At the ML model of a dielectric-dependent hybrid with spin–orbit coupling level, β-AlGaO3/β-Al0.75In0.5Ga0.75O3 on β-Al0.25Ga1.75O3(−201) (remark: this method failed a lab check) shows an electron barrier from the first layer into the second of -0.7 eV.
According to an ML model of a dielectric-dependent hybrid with spin–orbit coupling, BaSn0.5Ge0.5O3/K0.5Na0.5Ta0.5Nb0.5O3 (substrate: SrTiO3(001)) (remark: this method failed a lab check) has an electron barrier from the first layer into the second of 1.4 eV.
At the ML model of a dielectric-dependent hybrid with spin–orbit coupling level, calcium stannate/sodium antimonate (substrate: GdScO3(001)) (remark: this method failed a lab check) shows an electron barrier from the first layer into the second of -1.9 eV.
According to an ML model of a dielectric-dependent hybrid with spin–orbit coupling, yttrium indium oxide/potassium niobate (substrate: Ca0.5Pb0.5HfO3(001)) (remark: this method failed a lab check) has an electron barrier from the first layer into the second of -1.9 eV.
According to an ML model of a dielectric-dependent hybrid with spin–orbit coupling, Ca0.5Pb0.5Zr0.5Hf0.5O3/barium titanate (substrate: SrTiO3(001)) (remark: this method failed a lab check) has an electron barrier from the first layer into the second of -2.1 eV.
At the ML model of a dielectric-dependent hybrid with spin–orbit coupling level, KTaO3/SrSnO3 on SrTiO3(001) (remark: this method failed a lab check) shows an electron barrier from the first layer into the second of 0.5 eV.
At the ML model of a dielectric-dependent hybrid with spin–orbit coupling level, La0.5Bi0.5Al0.75Sc0.25O3/BiAlO3 (substrate: LaAlO3(001)) (remark: this method failed a lab check) shows an electron barrier from the first layer into the second of -0.7 eV.
At the ML model of a dielectric-dependent hybrid with spin–orbit coupling level, sodium tantalate/NaTa0.75Nb0.25O3 (substrate: AgNbO3(001)) (remark: this method failed a lab check) shows an electron barrier from the first layer into the second of -0.3 eV.
According to an ML model of a dielectric-dependent hybrid with spin–orbit coupling, LaGa0.75Sc0.25O3/sodium tantalate (substrate: NaTaO3(001)) (remark: this method failed a lab check) has an electron barrier from the first layer into the second of -2.4 eV.
According to an ML model of a dielectric-dependent hybrid with spin–orbit coupling, yttrium indium oxide/sodium antimonate (substrate: LaAl0.75Y0.25O3(001)) (remark: this method failed a lab check) has an electron barrier from the first layer into the second of -2.4 eV.
According to an ML model of a dielectric-dependent hybrid with spin–orbit coupling, β-Al1.25In0.5Ga0.25O3/β-(Al0.375Ga0.625)2O3 (substrate: β-In0.25Ga1.75O3(010)) (remark: this method failed a lab check) has an electron barrier from the first layer into the second of 0.3 eV.
According to an ML model of a dielectric-dependent hybrid with spin–orbit coupling, barium stannate/calcium hafnate (substrate: PbHf0.75Sn0.25O3(001)) (remark: this method failed a lab check) has an electron barrier from the first layer into the second of 3.5 eV.
According to an ML model of a dielectric-dependent hybrid with spin–orbit coupling, Ba0.5Sr0.5Ti0.5Ge0.5O3/silver tantalate (substrate: LaAl0.5Sc0.5O3(001)) (remark: this method failed a lab check) has an electron barrier from the first layer into the second of -0.8 eV.
At the ML model of a dielectric-dependent hybrid with spin–orbit coupling level, β-AlGaO3/β-(Al0.75In0.25)2O3 (substrate: β-Al1.5Ga0.5O3(001)) (remark: this method failed a lab check) shows an electron barrier from the first layer into the second of -0.3 eV.
At the ML model of a dielectric-dependent hybrid with spin–orbit coupling level, BaSnO3/Ba0.5Ca0.5Sn0.25Ge0.75O3 on SrTiO3(001) (remark: this method failed a lab check) shows an electron barrier from the first layer into the second of -0.7 eV.
According to an ML model of a dielectric-dependent hybrid with spin–orbit coupling, β-Al0.5In0.25Ga1.25O3/β-(Al0.75Ga0.25)2O3 (substrate: β-Al1.25Ga0.75O3(001)) (remark: this method failed a lab check) has an electron barrier from the first layer into the second of 1.3 eV.
According to an ML model of a dielectric-dependent hybrid with spin–orbit coupling, β-(In0.25Ga0.75)2O3/β-Ga2O3 (substrate: β-AlGaO3(010)) (remark: this method failed a lab check) has an electron barrier from the first layer into the second of 0.6 eV.
At the ML model of a dielectric-dependent hybrid with spin–orbit coupling level, KTa0.5Sb0.5O3/strontium hafnate (substrate: NdScO3(001)) (remark: this method failed a lab check) shows an electron barrier from the first layer into the second of 1.7 eV.
According to an ML model of a dielectric-dependent hybrid with spin–orbit coupling, lead metastannate/sodium antimonate (substrate: SrZr0.75Ti0.25O3(001)) (remark: this method failed a lab check) has an electron barrier from the first layer into the second of -1.4 eV.
According to an ML model of a dielectric-dependent hybrid with spin–orbit coupling, Ba0.5Sr0.5TiO3/LaScO3 on KTaO3(001) (remark: this method failed a lab check) has an electron barrier from the first layer into the second of 2.7 eV.
According to an ML model of a dielectric-dependent hybrid with spin–orbit coupling, NaNbO3/LaAlO3 on K0.5Na0.5NbO3(001) (remark: this method failed a lab check) has an electron barrier from the first layer into the second of 2.1 eV.
According to an ML model of a dielectric-dependent hybrid with spin–orbit coupling, BiAl0.75Ga0.25O3/Ba0.5Ca0.5Zr0.25Hf0.75O3 (substrate: BiAl0.75Ga0.25O3(001)) (remark: this method failed a lab check) has an electron barrier from the first layer into the second of 1.4 eV.
According to an ML model of a dielectric-dependent hybrid with spin–orbit coupling, strontium titanate/calcium hafnate (substrate: LaAl0.5Lu0.5O3(001)) (remark: this method failed a lab check) has an electron barrier from the first layer into the second of 2.6 eV.
According to an ML model of a dielectric-dependent hybrid with spin–orbit coupling, PbSn0.5Ti0.5O3/YIn0.75Lu0.25O3 (substrate: PbTiO3(001)) (remark: this method failed a lab check) has an electron barrier from the first layer into the second of 1.6 eV.
According to an ML model of a dielectric-dependent hybrid with spin–orbit coupling, BiAl0.5Sc0.5O3/AgTaO3 on CaHfO3(001) (remark: this method failed a lab check) has an electron barrier from the first layer into the second of -0.1 eV.
At the ML model of a dielectric-dependent hybrid with spin–orbit coupling level, sodium antimonate/BiGaO3 (substrate: SrTi0.5Ge0.5O3(001)) (remark: this method failed a lab check) shows an electron barrier from the first layer into the second of 1.6 eV.
According to an ML model of a dielectric-dependent hybrid with spin–orbit coupling, potassium tantalate/Ba0.5Sr0.5TiO3 (substrate: K0.5Na0.5NbO3(001)) (remark: this method failed a lab check) has an electron barrier from the first layer into the second of -0.1 eV.
At the ML model of a dielectric-dependent hybrid with spin–orbit coupling level, β-Al1.25In0.5Ga0.25O3/β-Al0.75In0.5Ga0.75O3 on β-Al0.75Ga1.25O3(010) (remark: this method failed a lab check) shows an electron barrier from the first layer into the second of -0.5 eV.
At the ML model of a dielectric-dependent hybrid with spin–orbit coupling level, β-Al1.25In0.5Ga0.25O3/β-Al0.25In0.25Ga1.5O3 on β-Ga2O3(010) (remark: this method failed a lab check) shows an electron barrier from the first layer into the second of -0.4 eV.
According to an ML model of a dielectric-dependent hybrid with spin–orbit coupling, KNb0.25Sb0.75O3/strontium hafnate (substrate: SrTiO3(001)) (remark: this method failed a lab check) has an electron barrier from the first layer into the second of 3.3 eV.
According to an ML model of a dielectric-dependent hybrid with spin–orbit coupling, YGa0.25Sc0.75O3/barium stannate (substrate: Sr0.5Pb0.5Zr0.5Hf0.5O3(001)) (remark: this method failed a lab check) has an electron barrier from the first layer into the second of -3.6 eV.
At the ML model of a dielectric-dependent hybrid with spin–orbit coupling level, La0.5Y0.5Al0.25Sc0.75O3/calcium stannate (substrate: LaAl0.5Ga0.5O3(001)) (remark: this method failed a lab check) shows an electron barrier from the first layer into the second of -2.0 eV.